zinc metasilicate (space group R3c), Zn-site vacancy (VZn), at the allowed chemical potentials that minimize its formation energy
functional: ML-r2SCAN with HSE06 band edges
remark: further charges may be stable
formation energy with Fermi level in mid gap: 0.3 eV

ScTa$_{4}$C$_{4}$ (space group I4/m)
functional: ML-r²SCAN
formation energy: -0.8 eV per atom

amorphous AlSiLaO$_{x}$ (Al:Si:La = 38:33:29)
functional: ML-HSE06
remark: a learned potential made the glass
predicted gap with tail states: 5.6 eV

crystalline CCo/a-Al$_{2}$O$_{3}$ interface, interfacial oxygen 2 nm⁻²
functional: ML-r²SCAN
remark: a learned potential made the glass; this method failed a lab check
effective work function: 4.5 eV

amorphous W–P (68 at.% W and 32 at.% P)
functional: ML-r²SCAN
remark: a learned potential made the glass; the modulus is about 15% above a fully relaxed glass's
Young's modulus: 220 GPa

MnPaTiO$_{6}$ (space group C2/c)
functional: ML-r2SCAN+U
mean electron effective mass: 2.6 electron masses

TaMoO (space group Pmn2$_{1}$)
functional: ML-r²SCAN
plasma frequency: 3.9 eV

MgCd3Te4 (space group P-43m)
functional: ML-r2SCAN+rVV10
mean lattice thermal conductivity with one isotope of each element at 300 K by the Boltzmann equation in r2SCAN: 4 W/(m K)

PtZn2 (space group P4/mmm), (211) surface
functional: ML-r²SCAN
adsorption energy of O by r2SCAN: 0.3 eV

Cr$_{2}$SiOSe$_{4}$ (space group R3m), O vacancy migration, path: the easiest
functional: ML-r2SCAN on a learned potential's paths
migration barrier: 1.7 eV

BL Y$_{2}$SiI$_{2}$
functional: ML-r2SCAN+rVV10
remark: this method failed a lab check
work of separation: 0.22 J/m²

amorphous Ga37As36In27 oxide
functional: ML-r²SCAN
remark: a learned potential made the glass
static dielectric constant: 11